* body-centered cubic Ag3PO4(110) on B1 LiH(100): ML-r²SCAN+rVV10 interface dipole 0.85 eV
* orthorhombic Sr2Nb2O7(010) on orthorhombic SiS2(010): ML-r²SCAN+rVV10 interface dipole 0.25 eV